Surrogate-model predictions

## orthorhombic CaTi2O4(001)/CsCl-type YbIn(110) interface
surrogate r²SCAN+rVV10 results
work of separation: 1.6 J/m²

## cubic hafnium dodecaboride (100)/hexagonal LaCu2(0001) interface
surrogate r²SCAN+rVV10 results
work of separation: 3.4 J/m²